Calculated results with some random noise added

A missing Ga atom in wurtzite GaN was studied in approximate HSE06, where its ε(-2/-3) − E_V equals 2.33 eV.

The Hf_Al-Mg_Al complex in α-Al2O3 was studied in approximate HSE06, where its binding energy associated with Hf_Al(+1) + Mg_Al(-1) → Hf_Al–Mg_Al(0) equals 0.51 eV.